A fitted model's guesses (not simulated directly).

When a SrSn0.75Zr0.25O3/Ba0.5Pb0.5Sn0.25Ti0.75O3 heterostructure, strained to GdScO3 (001) is calculated with an ML model of a dielectric-dependent hybrid + spin-orbit coupling (remark: this method failed a lab check), the CBO (Ba0.5Pb0.5Sn0.25Ti0.75O3 − SrZr0.25Sn0.75O3) is -1.52 eV.
We ran an ML model of a dielectric-dependent hybrid + spin-orbit coupling on a NaSbO3/AgNb0.75Ta0.25O3 heterostructure, strained to SrHf0.75Ti0.25O3 (001) (remark: this method failed a lab check) and found that its CBO (AgTa0.25Nb0.75O3 − NaSbO3) is 0.85 eV.